These calculated values have been blurred a little, so none is exact

monoclinic HfO2, substitutional Ba on the Hf sublattice paired with Nb at a Hf site / approximate HSE06 / binding energy (positive if they attract) (Ba_Hf(-2) + Nb_Hf(-1) → Ba_Hf–Nb_Hf(-3)) -0.33 eV